Estimates, from a fitted model

Columns: ML-estimated band gap [eV]; ML-estimated enthalpy of formation ΔH_f [eV/atom]; ML-estimated dielectric constant; ML-estimated incompressibility [GPa]; ML-estimated heat conductivity [W/mK]
Rb3B6BrO10 [R3m] 6.4 -2.59 5.8 55 1.82
RuSn2.98Ga0.02P3 0.71 -0.31 28 87 2.74
In2Te0.32Se2.68 1.6 -0.61 12 27.1 0.95
BeS2 3.2 -0.77 10 95 9.7
Fe0.9Yb0.1H4Cl2O2 [C2/m] 3.5 -1.17 5.7 26.0 1.90
Ba(AlSe2)2 4.2 -1.56 9 31.9 1.41
LiRb2ErI6 4.0 -1.64 7.7 13.6 0.444
CeS0.3O1.7 2.8 -3.45 16 127 3.25
CoCe2O4 2.5 -3.12 23 132 2.89
Mg2Ge0.21Si0.79 0.77 -0.26 21 55 4.09
NbCuO2 1.2 -1.93 20 151 11.1
Zn0.36Mg0.64Ga2O4 4.9 -2.41 10 189 8.3
Ge0.01Si0.99O2 8.6 -3.14 4.5 40.4 5.7
Y2HfTe5 0.32 -1.36 24 48.1 1.05
La2Cr4O9 [Pbam] 2.7 -2.88 17 161 3.73
Cs15Ge2Pb3F29 5.7 -2.83 10 24.6 0.455
Cr0.52Ga0.48CuO2 3.0 -1.68 10 167 4.17
Cs1.7Rb0.3PtBr6 1.8 -1.21 5.9 11.6 0.52
In0.85Al0.15P 1.7 -0.41 12 72 11.5
LiCe0.6Ga0.4Br3 2.9 -1.84 9 21.1 0.58
NaIn0.89Fe0.11S2 2.2 -1.04 15 46.8 1.40
NaSi15 0.79 -0.02 14 80 12.2
Ba2V4Ti4O15 0.9 -3.06 35 139 2.49
CsCe0.95Zr0.05Se2 2.3 -2.01 11 32.4 0.95